Surrogate-model predictions

estimated r2SCAN+rVV10 run on Zn(0001) on Si-ended CoSi(111) (FeSi structure) (remark: this method has passed no lab check, and failed one on pairs that react) finished: work of separation = 2.41 J/m²
estimated r2SCAN+rVV10 run on Mo3Ga(100) on a tetragonal HfO2(001) substrate (remark: this method failed a lab check: work of separation) finished: work of separation = 1.85 J/m²
estimated r2SCAN+rVV10 run on Cmcm ZrGe2(010) on I4/mmm Mn2Au(001) finished: work of separation = 2.91 J/m²
estimated r2SCAN+rVV10 run on P63/mmc Lu(0001) on Fm-3m LaS(100) finished: work of separation = 1.59 J/m²
estimated r2SCAN+rVV10 run on rhombohedral GeTe(11-20) on a NaNO3(0001) substrate finished: work of separation = 0.24 J/m²
estimated r2SCAN+rVV10 run on Zr(0001) on a BaO(100) substrate (remark: this method failed a lab check: work of separation) finished: work of separation = 1.47 J/m²
estimated r2SCAN+rVV10 run on CuRhO2(10-11) on a ScN(100) substrate finished: work of separation = 1.77 J/m²
estimated r2SCAN+rVV10 run on Fm-3m TiC(100) on Pnma CaH2(001) (remark: this method failed a lab check: work of separation) finished: work of separation = 1.02 J/m²
estimated r2SCAN+rVV10 run on R-3 NiTiO3(0001) on P-3m1 CaMg2As2(0001) finished: work of separation = 1.61 J/m²
estimated r2SCAN+rVV10 run on CuAl2(110) on a ZrSi2(021) substrate finished: work of separation = 2.13 J/m²
estimated r2SCAN+rVV10 run on Fm-3m Ac(111) on Pnma Sr3SiO(100) (remark: this method failed a lab check: work of separation) finished: work of separation = 0.83 J/m²
estimated r2SCAN+rVV10 run on Fe(110) on an Ag2SeO4(001) substrate (remark: this method failed a lab check: work of separation) finished: work of separation = 3.12 J/m²
estimated r2SCAN+rVV10 run on Ti3AlC(110) on a PbI2(0001) substrate (remark: this method failed a lab check: work of separation) finished: work of separation = 1.43 J/m²
estimated r2SCAN+rVV10 run on Y5Si3(10-10) on a Mo3B2(110) substrate finished: work of separation = 4.42 J/m²
estimated r2SCAN+rVV10 run on Ta2C(10-10) on a LaCu2(0001) substrate finished: work of separation = 4 J/m²
estimated r2SCAN+rVV10 run on Pm(0001) on a CaZnF4(101) substrate (remark: this method failed a lab check: work of separation) finished: work of separation = 1.87 J/m²
estimated r2SCAN+rVV10 run on I4/mcm Hf2Si(001) on P4/nmm BaHfN2(001) (remark: this method failed a lab check: work of separation) finished: work of separation = 0.91 J/m²
estimated r2SCAN+rVV10 run on AgMg(110) on an YF3(111) (β-YF3 structure) substrate (remark: this method failed a lab check: a work of adhesion's change between two substrates) finished: work of separation = 0.73 J/m²
estimated r2SCAN+rVV10 run on KBr(100) on a Rb2O(110) substrate finished: work of separation = 0.41 J/m²
estimated r2SCAN+rVV10 run on R-3c Ti2O3(11-20) on P63/mmc Co(0001) finished: work of separation = 2.6 J/m²
estimated r2SCAN+rVV10 run on Cr3C2(101) on a ScPO4(100) substrate (remark: this method failed a lab check: work of separation) finished: work of separation = 0.96 J/m²
estimated r2SCAN+rVV10 run on CaCN2(01-12) on an ErNiSb(110) substrate finished: work of separation = 0.83 J/m²
estimated r2SCAN+rVV10 run on ScS(100) on a LuMg(100) substrate finished: work of separation = 2.23 J/m²
estimated r2SCAN+rVV10 run on Os(10-11) on a Te2O5(100) substrate (remark: this method failed a lab check: work of separation) finished: work of separation = 2.47 J/m²
estimated r2SCAN+rVV10 run on Fm-3m K2SnCl6(100) on Pa-3 MgTe2(100) finished: work of separation = 0.3 J/m²
estimated r2SCAN+rVV10 run on Fm-3m TbN(100) on Pm-3m TlCl(100) finished: work of separation = 0.35 J/m²
estimated r2SCAN+rVV10 run on V6Si5(010) on a SrV2O6(001) substrate (remark: this method failed a lab check: work of separation) finished: work of separation = 1.79 J/m²
estimated r2SCAN+rVV10 run on Nb(110) on a ZrO2-ended BaZrO3(001) (cubic perovskite structure) substrate (remark: this method failed a lab check: a work of adhesion's change between two substrates) finished: work of separation = 1.75 J/m²
estimated r2SCAN+rVV10 run on Mg(0001) on a TiSi2(111) (C49 structure) substrate (remark: this method has passed no lab check, and failed one on pairs that react) finished: work of separation = 1.64 J/m²
estimated r2SCAN+rVV10 run on In2Ge2O7(110) on a TaON(11-1) substrate finished: work of separation = 1.97 J/m²
estimated r2SCAN+rVV10 run on Au(001) on a N-ended Ti3AlN(111) (antiperovskite structure) substrate (remark: this method has passed no lab check, and failed one on pairs that react) finished: work of separation = 2.48 J/m²
estimated r2SCAN+rVV10 run on W2C(101) on a TiB(001) substrate finished: work of separation = 5.31 J/m²